Machine-learning estimates, not calculations

rhombohedral trinickel diselenide (01-12) on an orthorhombic ditungsten carbide (101) substrate by estimated r2SCAN+rVV10 -> ideal work of separation (W_sep) 2.97 J/m2